{"compound": "monolayer ZrS3 on Y(10-10)", "method": "ML-r2SCAN+rVV10", "unrelaxed work of adhesion [J/m²]": 6.20}
{"compound": "Mo(111)/1L-SnS₂ contact", "method": "ML-r2SCAN+rVV10", "unrelaxed work of adhesion [J/m²]": 7.90}